Tm/AlGaAs₂(001) Schottky contact / ML-DFT (r2SCAN) / interfacial energy γ: -2.94 J/m^2
In₀.₅Al₀.₁₂₅Ga₀.₃₇₅As/In₀.₆₂₅Al₀.₃₇₅As₀.₉₃₇₅P₀.₀₆₂₅ heterostructure on InP(110) / ML-HSE06 + spin-orbit coupling (remark: this method failed a lab check) / conduction-band offset (second layer minus the first layer): 0.28 eV
Th₆PtC₄ (space group C2/m) / ML-DFT (r2SCAN) / plasma frequency: 2.61 eV
Mg₄Te₃O (space group Pmn2₁), (0 1 0) face, from the bulk band edges / ML-r2SCAN+rVV10 / VBM depth below vacuum: 5.87 eV
InGa₂Se₄ (space group Imm2) / ML-HSE06, on the structure from r2SCAN+rVV10 / high-frequency dielectric constant (HSE06): 7.18
amorphous silicon magnesium tantalum oxynitride (Mg/(Si+Mg+Ta) = 0.1, Ta/(Si+Mg+Ta) = 0.08, N/(N+O) = 0.39) / ML-DFT (r2SCAN) (remark: a learned potential made the glass) / predicted E_gap (incl. tail states): 2.65 eV
Ga₁₁S₉ (space group R3m), (0001) face / ML-DFT (r2SCAN) / E_ads(N) from r2SCAN: 1.90 eV
K₃MoO₅ (space group P6₃mc) / ML-r2SCAN+U (remark: without LO-TO splitting) / maximum zone-center phonon frequency (no LO-TO splitting): 933 cm^-1
a-Sb₀.₄₂P₀.₀₈Te₀.₅ / ML-DFT (r2SCAN) (remark: a learned potential made the glass) / zero-frequency dielectric constant: 41.8
Zr₂PdSb (space group P2₁/m), v_Sb⁰, Sb-rich growth conditions / ML-DFT (r2SCAN) / E_f: 3.97 eV
cadmium(II) chloride (space group Pna2₁) / ML-r2SCAN+rVV10 / bulk modulus K: 25.1 GPa
interface between amorphous Zr₀.₈Sm₀.₂O₁.₉ and Ge / ML-r2SCAN with hybrid band edges (remark: a learned potential made the glass; this method failed a lab check; 4f levels left out) / conduction-band offset (insulator minus the semiconductor): 2.26 eV
a-Hf₀.₄₅Al₀.₃₇La₀.₁₈O₁.₇₂ / ML-r2SCAN with HSE06's shift (remark: a learned potential made the glass; this method failed a lab check) / predicted Tauc-plot optical bandgap: 5.73 eV
LuB₂/O-terminated diamond(100) Schottky contact / ML-r2SCAN with HSE06 band edges (remark: this method failed a lab check) / n-type SBH: 3.64 eV
C in the Pd matrix (T = 750 K) / ML-DFT (r2SCAN) / free energy of solute segregation to grain boundaries: -0.22 eV
Ta₃Nb₃Ru₂ (space group Immm) / ML-DFT (r2SCAN) / formation enthalpy: -0.29 eV/atom
Li₆₃Al₈N₈ (space group P3m1), (112̄0) face / ML-DFT (r2SCAN) / vacuum work function: 2.95 eV
BaSrAg₂Te₂F₂ (space group P4mm), Li_Sr / ML-r2SCAN with HSE06 band edges (remark: further charges may be stable) / (0/-) charge transition level above the VBM: 0.06 eV
CdMnAlBO₆ (space group C2) / ML-hybrid DFT (HSE06) / predicted band gap E_g: 3.51 eV
zirconium dioxide (space group Pca2₁), Ge_Zr / ML-r2SCAN with HSE06 band edges (remark: further charges may be stable) / (+/0) charge transition level above the VBM: 0.85 eV
yttrium scandate (space group C2/c), N_O / ML-r2SCAN with HSE06 band edges (remark: further charges may be stable) / (0/-) charge transition level above the VBM: 2.15 eV
PdRe (space group Fd-3m), (331) surface / ML-DFT (r2SCAN) / E_surf: 2.21 J/m^2
Cd₂Si₂AsP₃ (space group P1̄), (1̄ 1 1) face / an ML model of the study of adsorption in HSE06+D4 (starting from r2SCAN's structures) / CO adsorption energy (HSE06+D4): -0.50 eV
a-Ge₀.₃₃As₀.₃₈Te₀.₂₉ / ML-r2SCAN+rVV10 (remark: a learned potential made the glass) / formation energy: 0.09 eV/atom